Machine-learning estimates, not calculations

wurtzite AlN [P6₃mc, hexagonal], diffusion of the Ga(N)-Va(N) complex, q = -1; ML-r²SCAN; migration barrier: 4.64 eV
Ge [Fd-3m], Ti migration by the vacancy mechanism, diamond-cubic, on Ge's site, paired with a vacancy of Ge, charge 0; ML-predicted HSE; migration barrier: 1.42 eV
zincblende CdTe [F4̄3m, cubic], Ru diffusing interstitially, q = +4; ML-HSE; migration barrier: 1.25 eV
anatase TiO₂ [I4₁/amd, tetragonal], Au diffusing interstitially, q = -1; ML-estimated r²SCAN; migration barrier: 1.01 eV
β-Ga₂O₃ [C2/m, monoclinic], Nb diffusing interstitially, q = +3; ML-r²SCAN; migration barrier: 1.17 eV
orthorhombic YF₃ [Pnma, orthorhombic], Cr diffusing interstitially, q = +3; ML-estimated r²SCAN; migration barrier: 1.81 eV
ordered zincblende In₀.₅Ga₀.₅As [P4̄m2, tetragonal], Re diffusing interstitially, q = +1; surrogate r²SCAN; migration barrier: 0.86 eV
SiC [P63mc], Ti migration by the interstitial mechanism, 4H, charge 0; ML-estimated HSE; migration barrier: 2.5 eV
monoclinic HfO₂ [P2₁/c, monoclinic], diffusion of the C(Hf)-Va(Hf) complex, q = -4; surrogate r²SCAN; migration barrier: 4.05 eV
ZnSe [F-43m], Co migration by the interstitial mechanism, zinc-blende, charge 0; ML-predicted r²SCAN; migration barrier: 0.26 eV
monoclinic ZrO₂ [P2₁/c, monoclinic], As diffusing interstitially, q = +3; estimated r²SCAN; migration barrier: 3.04 eV
rocksalt ZrN [Fm3̄m, cubic], diffusion of the Cu(N)-Va(N) complex; surrogate r²SCAN; migration barrier: 4.15 eV